These calculated values have been blurred a little, so none is exact

compound  symmetry  case  method  remark  result
diamond cubic silicon  Fd-3m  B–F complex (B_Si–F_i)  approximate HSE06 hybrid DFT  -  association energy (B_Si[-] + F_i[+] ⇌ (B_Si–F_i)[0], positive = bound) 1.01 eV
α-gallium nitride  -  Al–P complex (Al_Ga–P_N)  approximate HSE06 hybrid DFT  -  association energy (Al_Ga[0] + P_N[+] ⇌ (Al_Ga–P_N)[+], positive = bound) -0.38 eV
4H-silicon carbide  -  C–H complex (C_i–H_i)  approximate HSE06 hybrid DFT  -  association energy (neutral pair from neutral constituents, positive = bound) 3.9 eV
monoclinic ZrO2  P21/c  Si on Zr's site next to Y on Zr's site  approximate HSE06 hybrid DFT  the host may rearrange around Si_Zr–Y_Zr(+1)  (+/0) donor level above the valence band 0.62 eV
monoclinic gallium oxide  -  Al–Zn complex (Al_Ga–Zn_Ga)  approximate HSE06 hybrid DFT  -  association energy (Fermi level at the host's own trapped hole's level, positive = bound) 0.22 eV
wurtzite AlN  P63mc  Si on Al's site next to a vacancy of N  approximate HSE06 hybrid DFT  -  association energy (Si_Al[+] + v_N[2-] ⇌ (Si_Al–v_N)[-], positive = bound) 1.86 eV
alpha-alumina  -  N–Zn complex (N_O–Zn_Al)  approximate HSE06 hybrid DFT  N_O–Zn_Al(+4) may not be converged  association energy (N_O[3+] + Zn_Al[+] ⇌ (N_O–Zn_Al)[4+], positive = bound) 1.7 eV
HfO2  Pca21  La on Hf's site next to La on Hf's site  approximate HSE06 hybrid DFT  the host may rearrange around La_Hf–La_Hf(+2); the host may rearrange around La_Hf–La_Hf(+1)  (2+/+) double donor level above the valence band 0.16 eV
cubic indium oxide  -  vacancy–H complex (v_In–H_i)  approximate HSE06 hybrid DFT  -  association energy (neutral pair from neutral constituents, positive = bound) 2.21 eV
α-quartz silica  P3221  C–Hf complex (C_O–Hf_Si)  approximate HSE06 hybrid DFT  C_O–Hf_Si(-1) has rearranged away from the named sites  association energy (C_O[-] + Hf_Si[0] ⇌ (C_O–Hf_Si)[-], positive = bound) 0.84 eV
cadmium telluride (CdTe)  F-43m  interstitial F (F_i) diffusion, zinc-blende, singly negative  approximate HSE06 hybrid DFT  -  E_m (3D) 0.61 eV
ordered Hf0.5Zr0.5O2  Pc  C–La complex (C_O–La_Hf), an ordered alloy  approximate HSE06 hybrid DFT  -  association energy (neutral pair from neutral constituents, positive = bound) 2.99 eV
diamond-cubic germanium  Fd-3m  P–Sn complex (P_Ge–Sn_Ge)  approximate HSE06 hybrid DFT  -  association energy (E_F at the VBM, positive = bound) 0.11 eV
TiO2  P42/mnm  He migration by the interstitial mechanism, rutile, charge 0  approximate r2SCAN meta-GGA  -  migration energy barrier along the [0 0 1] direction 0.01 eV
IGZO (InGaZnO4)  P2/m  Zn–H complex (Zn_Ga–H_i), an ordered alloy  approximate HSE06 hybrid DFT  -  association energy (E_F at the CBM, positive = bound) 0.77 eV
beta-silicon nitride  P63/m  Al–Ti complex (Al_Si–Ti_Si)  approximate HSE06 hybrid DFT  -  association energy (Al_Si[-] + Ti_Si[-] ⇌ (Al_Si–Ti_Si)[2-], positive = bound) -0.75 eV
cubic diamond (carbon)  -  Al–vacancy complex (Al_C–v_C)  approximate HSE06 hybrid DFT  -  (-/2-) double acceptor level above the valence band 2.61 eV
zinc-blende gallium arsenide  F-43m  B–Si complex (B_Ga–Si_Ga)  approximate HSE06 hybrid DFT  -  association energy (B_Ga[0] + Si_Ga[+] ⇌ (B_Ga–Si_Ga)[+], positive = bound) 0.36 eV
germanium dioxide (GeO2)  P42/mnm  interstitial Ar (Ar_i) diffusion, rutile, net charge 0  approximate HSE06 hybrid DFT  -  migration energy barrier along the [0 0 1] direction 0.24 eV
ZB indium phosphide  -  Si–H complex (Si_In–H_i)  approximate HSE06 hybrid DFT  -  association energy (E_F at the VBM, positive = bound) -0.08 eV